{"compound": "melt-quenched amorphous SiO2–ZrO2–CaO–Y2O3 (42.5 mol% SiO2, 31.1 mol% ZrO2, 22.8 mol% CaO, 3.6 mol% Y2O3)", "method": "ML-r²SCAN+rVV10", "remark": "a learned potential made the glass", "dens. [g cm⁻³]": 3.66}
{"compound": "melt-quenched amorphous Ta2O5–CaO–TiO2 (48.1 mol% Ta2O5, 32.6 mol% CaO, 19.3 mol% TiO2)", "method": "ML-r²SCAN+rVV10", "remark": "a learned potential made the glass", "dens. [g cm⁻³]": 6.56}
{"compound": "amorphous Si50Hf26Pb24 oxide", "method": "ML-r²SCAN+rVV10", "remark": "a learned potential made the glass", "dens. [g cm⁻³]": 5.64}
{"compound": "melt-quenched amorphous Ag46Ta21Te33 (at.%)", "method": "ML-r²SCAN+rVV10", "remark": "a learned potential made the glass", "dens. [g cm⁻³]": 9.28}
{"compound": "melt-quenched amorphous ZnO–Nb2O5–SiO2 (56.3 mol% ZnO, 14.9 mol% Nb2O5, 28.7 mol% SiO2)", "method": "ML-r²SCAN+rVV10", "remark": "a learned potential made the glass", "dens. [g cm⁻³]": 4.40}
{"compound": "melt-quenched amorphous Lu2O3–La2O3–Nb2O5 (62 mol% Lu2O3, 31 mol% La2O3, 7 mol% Nb2O5)", "method": "ML-r²SCAN+rVV10", "remark": "a learned potential made the glass", "dens. [g cm⁻³]": 7.91}
{"compound": "a-Co58Fe27Zr7B8 (at.%)", "method": "ML-r²SCAN", "remark": "a learned potential made the glass", "dens. [g cm⁻³]": 8.11}
{"compound": "melt-quenched amorphous Ta0.57Al0.43O1.51N0.38", "method": "ML-r²SCAN+rVV10", "remark": "a learned potential made the glass", "dens. [g cm⁻³]": 6.70}
{"compound": "melt-quenched amorphous Ge44Se49S7 (at.%)", "method": "ML-r²SCAN+rVV10", "remark": "a learned potential made the glass", "dens. [g cm⁻³]": 4.47}
{"compound": "melt-quenched amorphous Al2O3–SrO–HfO2 (46 mol% Al2O3, 29.2 mol% SrO, 24.8 mol% HfO2)", "method": "ML-r²SCAN+rVV10", "remark": "a learned potential made the glass", "dens. [g cm⁻³]": 4.60}
{"compound": "melt-quenched amorphous Mg0.54B0.46O0.49N0.49", "method": "ML-r²SCAN+rVV10", "remark": "a learned potential made the glass", "dens. [g cm⁻³]": 2.58}
{"compound": "amorphous Fe79Si14P7", "method": "ML-r²SCAN", "remark": "a learned potential made the glass", "dens. [g cm⁻³]": 7.03}
{"compound": "amorphous Fe67P15W10Ta8", "method": "ML-r²SCAN", "remark": "a learned potential made the glass", "dens. [g cm⁻³]": 9.85}
{"compound": "melt-quenched amorphous SrO–P2O5 (71.8 mol% SrO, 28.2 mol% P2O5)", "method": "ML-r²SCAN+rVV10", "remark": "a learned potential made the glass", "dens. [g cm⁻³]": 3.90}
{"compound": "melt-quenched amorphous Mo31Co29B23P17 (at.%)", "method": "ML-r²SCAN", "remark": "a learned potential made the glass", "dens. [g cm⁻³]": 8.00}
{"compound": "amorphous Ti47Ge39Ba9Si5 oxide", "method": "ML-r²SCAN+rVV10", "remark": "a learned potential made the glass", "dens. [g cm⁻³]": 4.04}
{"compound": "melt-quenched amorphous ZrO2–BaO–HfO2 (74 mol% ZrO2, 18 mol% BaO, 8 mol% HfO2)", "method": "ML-r²SCAN+rVV10", "remark": "a learned potential made the glass", "dens. [g cm⁻³]": 5.68}
{"compound": "amorphous As60S24Se16", "method": "ML-r²SCAN+rVV10", "remark": "a learned potential made the glass", "dens. [g cm⁻³]": 3.99}
{"compound": "melt-quenched amorphous B2O3–SiO2–TiO2 (27.4 mol% B2O3, 48.4 mol% SiO2, 24.2 mol% TiO2)", "method": "ML-r²SCAN+rVV10", "remark": "a learned potential made the glass", "dens. [g cm⁻³]": 2.31}
{"compound": "melt-quenched amorphous HfO2–ZrO2–La2O3 (70.9 mol% HfO2, 23.3 mol% ZrO2, 5.8 mol% La2O3)", "method": "ML-r²SCAN+rVV10", "remark": "a learned potential made the glass", "dens. [g cm⁻³]": 8.22}
{"compound": "amorphous Si73B15Y8Al4 oxynitride with 18% N", "method": "ML-r²SCAN+rVV10", "remark": "a learned potential made the glass", "dens. [g cm⁻³]": 2.60}
{"compound": "melt-quenched amorphous TeO2–PbO (85 mol% TeO2, 15 mol% PbO)", "method": "ML-r²SCAN+rVV10", "remark": "a learned potential made the glass", "dens. [g cm⁻³]": 6.02}
{"compound": "melt-quenched amorphous In2O3–SiO2–SnO2–Ga2O3 (35.7 mol% In2O3, 38.6 mol% SiO2, 18.6 mol% SnO2, 7.1 mol% Ga2O3)", "method": "ML-r²SCAN+rVV10", "remark": "a learned potential made the glass", "dens. [g cm⁻³]": 5.47}
{"compound": "melt-quenched amorphous Ti51Ge18Se31 (at.%)", "method": "ML-r²SCAN+rVV10", "remark": "a learned potential made the glass", "dens. [g cm⁻³]": 5.03}
{"compound": "amorphous Ni86Si14", "method": "ML-r²SCAN", "remark": "a learned potential made the glass", "dens. [g cm⁻³]": 8.39}
{"compound": "melt-quenched amorphous Hf28In28Ge29Se15 (at.%)", "method": "ML-r²SCAN+rVV10", "remark": "a learned potential made the glass", "dens. [g cm⁻³]": 8.58}
{"compound": "amorphous Si25Ga6Sb69", "method": "ML-r²SCAN+rVV10", "remark": "a learned potential made the glass", "dens. [g cm⁻³]": 5.35}
{"compound": "a-Co35Fe22Ta22P21 (at.%)", "method": "ML-r²SCAN", "remark": "a learned potential made the glass", "dens. [g cm⁻³]": 10.53}
{"compound": "amorphous Fe63B20Al11La6", "method": "ML-r²SCAN", "remark": "a learned potential made the glass", "dens. [g cm⁻³]": 6.51}
{"compound": "amorphous Hf91N9 oxide", "method": "ML-r²SCAN+rVV10", "remark": "a learned potential made the glass", "dens. [g cm⁻³]": 9.14}
{"compound": "amorphous Se63Ti37 oxide", "method": "ML-r²SCAN+rVV10", "remark": "a learned potential made the glass", "dens. [g cm⁻³]": 4.12}
{"compound": "melt-quenched amorphous Si15Sb9Se76 (at.%)", "method": "ML-r²SCAN+rVV10", "remark": "a learned potential made the glass", "dens. [g cm⁻³]": 4.05}